These calculated values have been blurred a little, so none is exact

{"formula": "zircon-type HfSiO4", "case": "vacancy-assisted diffusion of substitutional carbon on oxygen sites, q=-2", "xc": "approximate r2SCAN", "remark": "At the highest saddle the closed shell isn't the lowest electronic state", "migration barrier (along [0 1 0]) [eV]": 4.14}
{"formula": "ZnO", "sg": "P63mc", "case": "Al migration by the vacancy mechanism, wurtzite, on Zn's site, paired with a vacancy of Zn, charge -1", "xc": "approximate r2SCAN", "migration barrier (within the (0 0 1) plane) [eV]": 1.77}
{"formula": "zinc-blende ZnSe", "case": "migration of the molybdenum interstitial, q=+1, unpaired electrons: 1", "xc": "approximate r2SCAN", "remark": "The search reached its limit of time before it had tried every likely hop, so a lower path is likelier than usual; If the spin changes on the way, to 3 unpaired electrons, the barrier in r2SCAN could be as low as 0.98 eV; If the spin changes on the way, to 5 unpaired electrons, the barrier in r2SCAN could be as low as 0.67 eV", "migration barrier (in all three dimensions) [eV]": 1.5}
{"formula": "In2O3", "sg": "Ia-3", "case": "Mn migration by the interstitial mechanism, bixbyite, charge +3, unpaired electrons: 4", "xc": "approximate r2SCAN", "remark": "r2SCAN's barrier changed by +0.40 eV from the smaller supercell to the larger, so it may not be converged in the cell's size", "migration barrier (in all three dimensions) [eV]": 0.99}
{"formula": "rock-salt MgO", "case": "migration of the indium interstitial, q=+3", "xc": "approximate r2SCAN", "remark": "In r2SCAN a form with the displaced host atom further from the guest, or the host further rearranged, lies up to 0.9 eV below the lowest compact form", "migration barrier (in all three dimensions) [eV]": 1.45}
{"formula": "fluorite-type CaF2", "case": "migration of the gallium interstitial, q=+1", "xc": "approximate r2SCAN", "migration barrier (in all three dimensions) [eV]": 1.88}
{"formula": "α-quartz GeO2", "case": "migration of the fluorine interstitial, q=+1", "xc": "approximate HSE06", "migration barrier (along [0 0 1]) [eV]": 0.97}
{"formula": "bulk 2H-WSe2", "case": "migration of the antimony interstitial, q=0, unpaired electrons: 1", "xc": "approximate r2SCAN", "remark": "r2SCAN's barrier changed by -0.13 eV from the smaller supercell to the larger, so it may not be converged in the cell's size", "migration barrier (within the (0 0 1) plane) [eV]": 0.39}
{"formula": "bixbyite Sc2O3", "case": "migration of the chlorine interstitial, q=+1", "xc": "approximate HSE06", "migration barrier (in all three dimensions) [eV]": 1.79}
{"formula": "SiC", "sg": "F-43m", "case": "F migration by the interstitial mechanism, 3C, charge -1", "xc": "approximate r2SCAN", "remark": "At the lowest form or the saddle a carrier is only weakly bound, and spreads over much of the supercell; At the highest saddle the closed shell isn't the lowest electronic state", "migration barrier (in all three dimensions) [eV]": 2.87}
{"formula": "garnet Y3Al5O12", "case": "vacancy-assisted diffusion of substitutional nitrogen on oxygen sites, q=-1", "xc": "approximate r2SCAN", "remark": "At the highest saddle the closed shell isn't the lowest electronic state", "migration barrier (along [1 -1 -1]) [eV]": 3.51}
{"formula": "hcp Ru", "case": "vacancy-assisted diffusion of substitutional silicon on ruthenium sites", "xc": "approximate r2SCAN", "migration barrier (in all three dimensions) [eV]": 2.07}